A-site-ordered perovskite Ru4Cu3SrO12, paired Cu-on-Ru and Ru-on-Cu antisites, charge: 0 by ML-r2SCAN -> formation energy of a pair of neighbouring anti-site defects 1.49 eV
hexagonal C (carbon) (space group P6_3/mmc, no. 194), dilute B(C) by ML-r2SCAN+rVV10 -> heat of solution with respect to the pure elemental solute 1.04 eV
monoclinic Sc5B6Mo5 (space group C2/m, no. 12) by ML-r2SCAN, quasi-harmonic to first order -> direction-averaged linear expansion coefficient αL(300 K) computed with the r2SCAN functional 6.4 ppm/°C
orthorhombic Si24O47 (space group Cmmm, no. 65) by ML-r2SCAN+rVV10 -> effective hole mass 1.71 m_e
Au3Hf deposited on a-SiO2 by ML-r2SCAN (remark: a learned potential made the glass) -> unrelaxed Wad 0.51 J/m²
KPtRu2O8 (space group C2/m) by ML-HSE06 -> predicted bandgap 0.05 eV
Eu2AsF (space group R-3m), (10-11) surface by ML-r2SCAN+rVV10 -> work function Φ 2.35 eV
orthorhombic Hf6Ge5 (space group Ibam, no. 72) by ML-PBEsol -> electron-phonon resistivity at 300 K 130 uOhm cm